Approximate values from a learned model (not first-principles results):

compound & symmetry & case & theory & remark & result \\
\hline
GaP₀.₄₃₇₅As₀.₅₆₂₅/ZnSe₀.₇₅S₀.₂₅ heterojunction on InP(001) & - & - & ML-HSE06+SOC & this method failed a lab check & conduction band lineup (ZnS₀.₂₅Se₀.₇₅ measured from GaAs₀.₅₆₂₅P₀.₄₃₇₅) 0.11 eV \\
CsAuHfSeS2 & Cmcm & - & ML-r2SCAN meta-GGA & - & r2SCAN electronic dielectric constant 6.79 \\
Fm-3m NaCl(100) on Cmcm LaRh(010) & - & - & ML-r2SCAN+rVV10 & this method failed a lab check & work of separation W_sep 0.50 J m⁻² \\
triclinic Gd₃Os₂O₁₀(1̄11) surface & P1̄ & - & ML-RPBE & - & RPBE Ead(OH) 0.40 eV \\
Ra3Sr2Mg10Zn5O20 & P-1 & - & ML-HSE06 hybrid DFT & - & electronic contribution to the dielectric constant 3.36 \\
orthorhombic Bi₂TeO₆(010) contacted by cubic Ca(100) & - & - & ML-r2SCAN+rVV10 with HSE06 band edges & this method failed a lab check & Schottky barrier Φn 0.12 eV \\
monoclinic SrPoO₃ & P2₁/m & - & ML-r2SCAN meta-GGA & - & static dielectric constant κ 17.2 \\
monoclinic YWN₃ & C2/c & - & ML-r2SCAN meta-GGA & - & electronic contribution to the dielectric constant 6.44 \\
a-Si₀.₉₇La₀.₀₃O₁.₉₈₅ & - & - & ML-r2SCAN+rVV10 & a learned potential made the glass & formation energy per atom -3.00 eV atom⁻¹ \\
tetragonal Sn₄Bi₂Pt₃ & P4̄m2 & - & ML-r2SCAN meta-GGA & - & intrinsic resistivity at 300 K 28.9 uOhm cm \\
triclinic Ca₃SrLa₈F₃₂ & P1 & - & ML-PBE0 & without LO-TO splitting & highest phonon wavenumber at q = 0 (without LO–TO splitting) 451 cm-1 \\
tetragonal Y₂HfPt₂ & P4/mbm & single Y ↔ Pt site swap, charge: 0 & ML-r2SCAN meta-GGA & - & close anti-site pair energy 2.78 eV \\
rhombohedral Ba₂Ni₂In & R3̄m & - & ML-r2SCAN+rVV10 & - & modulus of rigidity (G) 9.2 GPa \\
a-Al₀.₇₄Zr₀.₂₆O₁.₆₃ & - & - & ML-r2SCAN+rVV10 & a learned potential made the glass & mass per unit volume 3.90 g/cm3 \\
a-La₀.₄₉Si₀.₃₇Al₀.₁Sc₀.₀₄O₁.₆₈₅ & - & - & an ML model of a learned potential & - & density (d) 4.65 g/cm3 \\
tetragonal KNaLaNbO₅ & P4/nmm & O-site F, under the most favorable growth conditions for the defect & ML-r2SCAN with HSE06 band edges & further charges may be stable & defect formation energy with EF halfway between the VBM and CBM -0.69 eV \\